* orthorhombic YRhAuSi (space group #35): ML-r2SCAN meta-GGA ΔEf -0.93 eV per atom
* orthorhombic Ti3Rh2Si3 (space group #63): ML-r2SCAN meta-GGA ΔEf -0.90 eV per atom
* Hf6Ti6Mo4N9 (space group R3m): ML-r2SCAN meta-GGA ΔEf -1.46 eV per atom
* tetragonal CuY8 (space group #139): ML-r2SCAN meta-GGA ΔEf 0.05 eV per atom